Estimated by a model fitted to DFT

* cubic Co₂MnAl (100)/cubic Pd (110): surrogate r2SCAN+rVV10 interfacial work of separation 4.73 J/m2
* Ga (010)/BaO-terminated cubic perovskite-structured BaTiO₃ (001): surrogate r2SCAN+rVV10 (remark: this method failed a lab check: a work of adhesion's change between two substrates) interfacial work of separation 0.59 J/m2
* Ga (010)/spinel-structured ZnGa₂O₄ (001): surrogate r2SCAN+rVV10 (remark: this method failed a lab check: a work of adhesion's change between two substrates) interfacial work of separation 1.34 J/m2
* tetragonal TiAl₃ (001)/tetragonal Bi₂OS₂ (001): surrogate r2SCAN+rVV10 (remark: this method failed a lab check: work of separation) interfacial work of separation 1.94 J/m2
* cubic KBr (110)/tetragonal CaHCl (001): surrogate r2SCAN+rVV10 interfacial work of separation 0.22 J/m2
* rhombohedral B (101̄1)/trigonal Mg₄Nb₂O₉ (0001): surrogate r2SCAN+rVV10 interfacial work of separation 2.53 J/m2
* cubic CaO (100)/tetragonal SrTiN₂ (001): surrogate r2SCAN+rVV10 interfacial work of separation 0.59 J/m2
* Pnma Ir2Si(010) on I4/mmm TiGa3(112): surrogate r2SCAN+rVV10 interfacial work of separation 3.87 J/m2
* P-3m1 TiTe2(0001) on Pm-3m NbIr3(100): surrogate r2SCAN+rVV10 interfacial work of separation 2.04 J/m2
* orthorhombic NiSi (001)/orthorhombic Hf₃AlN (021): surrogate r2SCAN+rVV10 interfacial work of separation 4.26 J/m2
* Fm-3m AcH2(111) on Fm-3m YH2(111): surrogate r2SCAN+rVV10 interfacial work of separation 0.8 J/m2
* cubic SiGe (110)/rhombohedral Ga₂O₃ (011̄2): surrogate r2SCAN+rVV10 interfacial work of separation 1.72 J/m2
* P4/mbm Nb3Si2(111) on P-3m1 SiTe2(01-11): surrogate r2SCAN+rVV10 interfacial work of separation 2.95 J/m2
* cubic NiAl (110)/cubic BaF₂ (110): surrogate r2SCAN+rVV10 (remark: this method failed a lab check: work of separation) interfacial work of separation 0.47 J/m2
* hexagonal YCu₅ (101̄0)/hexagonal La (0001): surrogate r2SCAN+rVV10 interfacial work of separation 2.44 J/m2
* Fm-3m Ag(111) on Fm-3m Co2MnGa(110): surrogate r2SCAN+rVV10 interfacial work of separation 2.6 J/m2